CaDy2CoO5 (Pnma); ML-r²SCAN+U; energy separation to the next conduction band of the same spin: 0.0 eV
Au(001) deposited on KMgF₃(110) (cubic perovskite type); ML-r²SCAN+rVV10 (remark: this method failed a lab check); interfacial work of adhesion (bounded above by 2γ of the metal): 0.45 J m-2
SrTh₃N₄ (P6₃/mmc); ML-r2SCAN; small-sphere absorption in water over the 700–1350 nm range: 19 μm²/μm³
Rb₄Cu₄OCl₁₀ (C2/c); ML-r2SCAN; net magnetic moment μ: 0.00 μB/atom